{"compound": "Pb3CdSe4", "space_group": "R-3m", "system": "at 300 K", "method": "ML-r2SCAN meta-GGA", "isotopically pure lattice thermal conductivity [W/(m K)]": 0.89}
{"compound": "tetragonal La₅SbS₈", "space_group": "I4̄, tetragonal", "system": "T = 300 K", "method": "ML-r2SCAN meta-GGA", "isotopically pure lattice thermal conductivity [W/(m K)]": 1.07}
{"compound": "LaAgO2", "space_group": "C2/m", "method": "ML-r2SCAN meta-GGA", "remark": "without LO-TO splitting", "highest zone-center phonon frequency [cm-1]": 579}
{"compound": "SrZr(AsO4)2", "space_group": "Pna21", "method": "ML-r2SCAN meta-GGA", "static dielectric constant": 11.3}